Estimated by a model fitted to DFT

crystal  functional  remark  result
Ta₄AlC₃(0001) on top of NbIr(101)  ML-estimated r2SCAN+rVV10  -  interface separation energy 4.98 J/m^2
Pm-3m HoTl(100) on P63/mmc Ti(0001)  ML-estimated r2SCAN+rVV10  -  interface separation energy 3.2 J/m^2
V(110) on CaO(110) (rock salt structure)  ML-estimated r2SCAN+rVV10  this method failed a lab check: a work of adhesion's change between two substrates  work of interfacial separation per unit area 2.31 J/m^2
CaAg(111) on top of VN(100)  ML-estimated r2SCAN+rVV10  -  interface separation energy 1.4 J/m^2
Ti₆Ge₅(010) on top of Cs₂Se₃(010)  ML-estimated r2SCAN+rVV10  this method failed a lab check: work of separation  interface separation energy 1.03 J/m^2
WB₂(0001) on top of HfH₂(101)  ML-estimated r2SCAN+rVV10  -  interface separation energy 3.86 J/m^2
Pm-3m RuAl(110) on Pm-3m YPt3(111)  ML-estimated r2SCAN+rVV10  -  interface separation energy 3.64 J/m^2
Fm-3m LaMg3(111) on Pm-3m PdCu3(111)  ML-estimated r2SCAN+rVV10  -  interface separation energy 2.97 J/m^2
NiAl(110) on top of GaGeTe(0001)  ML-estimated r2SCAN+rVV10  this method failed a lab check: work of separation  interface separation energy 0.37 J/m^2
rhombohedral CuAlO₂(011̄2) on top of PbZrO₃(011)  ML-estimated r2SCAN+rVV10  -  interface separation energy 0.86 J/m^2
Pb(111)/N-terminated MoN(112̄0) interface  ML-estimated r2SCAN+rVV10  this method has passed no lab check, and failed one on pairs that react  work of interfacial separation per unit area 0.76 J/m^2
Fd-3m SrPd2(110) on Pm-3m SrTl(110)  ML-estimated r2SCAN+rVV10  -  interface separation energy 1.93 J/m^2
BiOI(001) on top of InGaO₃(0001)  ML-estimated r2SCAN+rVV10  -  interface separation energy 0.2 J/m^2
Pm-3m YMg(100) on Pm-3m PrMg(110)  ML-estimated r2SCAN+rVV10  -  interface separation energy 1.72 J/m^2
Fm-3m HfN(100) on I4/mcm CoSn2(101)  ML-estimated r2SCAN+rVV10  -  interface separation energy 1.85 J/m^2
W₅Si₃(101) on top of Tc(101̄1)  ML-estimated r2SCAN+rVV10  -  interface separation energy 5.28 J/m^2
ZrN(100) on top of SrCO₃(101)  ML-estimated r2SCAN+rVV10  this method failed a lab check: work of separation  interface separation energy 0.92 J/m^2
Ga(001) on top of hexagonal CdSe(0001)B  ML-estimated r2SCAN+rVV10  this method failed a lab check: work of separation  interface separation energy 0.88 J/m^2
PdHg(110) on top of Si(111)  ML-estimated r2SCAN+rVV10  this method failed a lab check: work of separation  interface separation energy 2.33 J/m^2
Ti₃AlC(111) on top of Cr₃C(010)  ML-estimated r2SCAN+rVV10  -  interface separation energy 5.85 J/m^2
RuAl(110)/Sr-terminated SrSnO₃(010) interface  ML-estimated r2SCAN+rVV10  this method failed a lab check: a work of adhesion's change between two substrates  work of interfacial separation per unit area 0.91 J/m^2
RuB₂(110) on top of LaS(100)  ML-estimated r2SCAN+rVV10  -  interface separation energy 1.9 J/m^2
Rb₂S(110) on top of MnF₂(100)  ML-estimated r2SCAN+rVV10  -  interface separation energy 0.74 J/m^2
Ir(111) on top of AlPO₄(101̄0)  ML-estimated r2SCAN+rVV10  this method failed a lab check: work of separation  interface separation energy 0.98 J/m^2